Estimates for ideal, clean interfaces

| Formula | Method | Remark | Result |
|---|---|---|---|
| HfIr3 (100) [Pm-3m] covered by Sc2C (01-11) [P-3m1] | ML-r2SCAN+rVV10 | - | separation work 4.4 J m-2 |
| Pbam Ru5Si3(010) on P63/mmc Ti2InN(0001) | ML-r2SCAN+rVV10 | - | separation work 5.17 J m-2 |
| Pnma Fe3C(110) on P6/mmm NbB2(10-11) | ML-r2SCAN+rVV10 | - | separation work 3.46 J m-2 |
| Pr2O3 (110) [Ia-3] covered by Si3Ge (112) [P-4m2] [diamond structure (110)] | ML-r2SCAN+rVV10 | - | separation work 1.98 J m-2 |
| Al3Sc (111)/FeB-structured ZrSi (210) stack | ML-r2SCAN+rVV10 | this method has passed no lab check, and failed one on pairs that react | ideal work of separation (W_sep) 2.51 J m-2 |
| AlSb (100) [F-43m] covered by CoSi (100) [P213] | ML-r2SCAN+rVV10 | this method failed a lab check: work of separation | separation work 1.96 J m-2 |
| PtAl (110) [P213] covered by NiSi2 (110) [Fm-3m] | ML-r2SCAN+rVV10 | - | separation work 3.12 J m-2 |
| CsPbCl3 (110) [Pm-3m] covered by TiAl (110) [P4/mmm] | ML-r2SCAN+rVV10 | this method failed a lab check: work of separation | separation work 0.66 J m-2 |
| P42/mnm MgF2(101) on Pnnm OsAs2(010) | ML-r2SCAN+rVV10 | - | separation work 0.34 J m-2 |
| KLuS2 (0001) [R-3m] covered by YOF (01-12) [R-3m] | ML-r2SCAN+rVV10 | - | separation work 0.32 J m-2 |
| K (111) [Im-3m] covered by YAg (110) [Pm-3m] | ML-r2SCAN+rVV10 | - | separation work 0.65 J m-2 |
| I4/mmm TiAl3(001) on I41/amd NbBO4(110) | ML-r2SCAN+rVV10 | this method failed a lab check: work of separation | separation work 2.24 J m-2 |
| HfO2 (100) [P42/nmc] covered by Lu2Sn2O7 (110) [Fd-3m] | ML-r2SCAN+rVV10 | - | separation work 2.04 J m-2 |
| Ca4Sb2O (001) [I4/mmm] covered by CdTe (110) [F-43m] | ML-r2SCAN+rVV10 | - | separation work 0.37 J m-2 |
| VN (100) [Fm-3m] covered by Pd4S (110) [P-421c] | ML-r2SCAN+rVV10 | - | separation work 2.31 J m-2 |
| Si3N4 (0001) [P63/m] covered by Ti2AlN (0001) [P63/mmc] | ML-r2SCAN+rVV10 | this method failed a lab check: work of separation | separation work 4.4 J m-2 |
| R-3m CuRhO2(01-12) on Pn-3m SiC2N4(100) | ML-r2SCAN+rVV10 | - | separation work 1.05 J m-2 |
| Li2S (111) [Fm-3m] covered by PdHg (101) [P4/mmm] | ML-r2SCAN+rVV10 | this method failed a lab check: work of separation | separation work 0.57 J m-2 |
| V3Sn (100) [Pm-3n] covered by W (100) [Im-3m] | ML-r2SCAN+rVV10 | - | separation work 5.75 J m-2 |
| Pnma SrGd2O4(001) on P-6m2 InSe(0001) | ML-r2SCAN+rVV10 | - | separation work 0.35 J m-2 |
| Pm-3m ScAl3(111) on P4/mmm NbRu(101) | ML-r2SCAN+rVV10 | - | separation work 3.57 J m-2 |
| Pnma PtSi(100) on I4/mmm Pr2O2Te(101) | ML-r2SCAN+rVV10 | this method failed a lab check: work of separation | separation work 1.39 J m-2 |
| PtCoO2 (0001) [R-3m] covered by HfH2 (112) [I4/mmm] | ML-r2SCAN+rVV10 | - | separation work 4.92 J m-2 |
| TaSi2 (10-10) [P6422] covered by BaMoO3 (110) [Pm-3m] | ML-r2SCAN+rVV10 | - | separation work 2.05 J m-2 |